Surrogate-model predictions

Calculations on cubic SrPd2(100) on a tetragonal ZrS(001) substrate with ML-predicted r2SCAN+rVV10 yield a separation work of 1.44 J m⁻².

With ML-predicted r2SCAN+rVV10, we obtain for hexagonal LiO(10-12) on a 3R-CuCrO2(11-20) substrate a separation work of 1.98 J m⁻².

With ML-predicted r2SCAN+rVV10, we obtain for P6/mmm YSi2(10-10) on I4/mcm CuAl2(110) a separation work of 1.82 J m⁻².

With ML-predicted r2SCAN+rVV10, we obtain for P4/mmm PdHg(111) on Pmmn Ag3Sn(100) a separation work of 2.09 J m⁻².

With ML-predicted r2SCAN+rVV10, we obtain for monoclinic ZrSe3(001) on a rhombohedral Bi2Te3(0001) substrate a separation work of 0.28 J m⁻².

Calculations on half-Heusler YNiSb(110) on a cubic PrN(100) substrate with ML-predicted r2SCAN+rVV10 yield a separation work of 1.25 J m⁻².

With ML-predicted r2SCAN+rVV10, we obtain for orthorhombic Pd3B(110) on a hexagonal Ru(10-11) substrate a separation work of 4.26 J m⁻².

With ML-predicted r2SCAN+rVV10, we obtain for tetragonal CoSn2(101) on an orthorhombic CsO(011) substrate (remark: this method failed a lab check: work of separation) a separation work of 0.37 J m⁻².

With ML-predicted r2SCAN+rVV10, we obtain for I4/mcm Nb5Si3(100) on I4/mcm Fe2B(101) a separation work of 4.18 J m⁻².

With ML-predicted r2SCAN+rVV10, we obtain for L12-ordered CuAu3(111) on a hexagonal Pt2Ge(11-21) substrate a separation work of 2.48 J m⁻².

Calculations on CsCl-type HoMg(110) on a cubic BaZrO3(110) substrate with ML-predicted r2SCAN+rVV10 (remark: this method failed a lab check: work of separation) yield a separation work of 1.71 J m⁻².

Calculations on B1 MgO(100) on a tetragonal PrOI(001) substrate with ML-predicted r2SCAN+rVV10 yield a separation work of 0.24 J m⁻².

With ML-predicted r2SCAN+rVV10, we obtain for body-centered cubic Nb(111) on a monoclinic MoO2(10-1) substrate a separation work of 3.36 J m⁻².

With ML-predicted r2SCAN+rVV10, we obtain for a Mo(110)/OsO2(110) (rutile type) stack (remark: this method has passed no lab check, and failed one on pairs that react) an ideal work of separation (W_sep) of 3.95 J m⁻².

With ML-predicted r2SCAN+rVV10, we obtain for orthorhombic WP2(010) on an orthorhombic Te2SO7(010) substrate (remark: this method failed a lab check: work of separation) a separation work of 0.17 J m⁻².

With ML-predicted r2SCAN+rVV10, we obtain for face-centered cubic Au(110) on a cubic GaN(100) substrate (remark: this method failed a lab check: work of separation) a separation work of 2.35 J m⁻².

Calculations on tetragonal Ta4N5(001) on a B2 LiTl(100) substrate with ML-predicted r2SCAN+rVV10 yield a separation work of 1.77 J m⁻².

Calculations on cubic ZrB12(100) on a rhombohedral perovskite LaCuO3(01-12) substrate with ML-predicted r2SCAN+rVV10 yield a separation work of 5.87 J m⁻².

Calculations on hexagonal HfB2(10-11) on a bct In(110) substrate with ML-predicted r2SCAN+rVV10 yield a separation work of 1.84 J m⁻².

Calculations on orthorhombic PdGe(011) on a rhombohedral Ca2PI(0001) substrate with ML-predicted r2SCAN+rVV10 (remark: this method failed a lab check: work of separation) yield a separation work of 0.3 J m⁻².

With ML-predicted r2SCAN+rVV10, we obtain for tetragonal SmSF(001) on a trigonal BaMg2As2(0001) substrate a separation work of 0.76 J m⁻².

Calculations on P6/mmm TaB2(10-11) on P-6m2 LiPd(0001) with ML-predicted r2SCAN+rVV10 yield a separation work of 2.84 J m⁻².

Calculations on tetragonal Ti5Si4(100) on a cuprite Cu2O(110) substrate with ML-predicted r2SCAN+rVV10 (remark: this method failed a lab check: work of separation) yield a separation work of 3.41 J m⁻².

With ML-predicted r2SCAN+rVV10, we obtain for a Zn(0001)/CaTiO3(100) (orthorhombic perovskite type) stack (remark: this method failed a lab check: a work of adhesion's change between two substrates) an ideal work of separation (W_sep) of 0.63 J m⁻².

With ML-predicted r2SCAN+rVV10, we obtain for P42/mnm TaO2(110) on P6/mmm TaB2(10-11) a separation work of 1.54 J m⁻².

Calculations on cubic Nb3Sn(100) on a bcc Cs(110) substrate with ML-predicted r2SCAN+rVV10 yield a separation work of 0.99 J m⁻².

With ML-predicted r2SCAN+rVV10, we obtain for P4/mmm MnIr(112) on P21/c Pt5Se4(001) a separation work of 2.51 J m⁻².

With ML-predicted r2SCAN+rVV10, we obtain for cubic PtSn2(111) on a trigonal CaCd2As2(10-11) substrate (remark: this method failed a lab check: work of separation) a separation work of 0.77 J m⁻².

With ML-predicted r2SCAN+rVV10, we obtain for body-centered cubic Nb(111) on a trigonal AgScSe2(10-12) substrate (remark: this method failed a lab check: work of separation) a separation work of 2.28 J m⁻².

With ML-predicted r2SCAN+rVV10, we obtain for D019 Ti3Al(20-21) on a trigonal TiS2(0001) substrate (remark: this method failed a lab check: work of separation) a separation work of 2.73 J m⁻².

Calculations on face-centered cubic Ag(100) on a tetragonal Cu2ZnGeS4(001) substrate with ML-predicted r2SCAN+rVV10 (remark: this method failed a lab check: work of separation) yield a separation work of 0.91 J m⁻².

Calculations on hexagonal Pt2Ge(10-11) on a tetragonal Sn(100) substrate with ML-predicted r2SCAN+rVV10 yield a separation work of 2.36 J m⁻².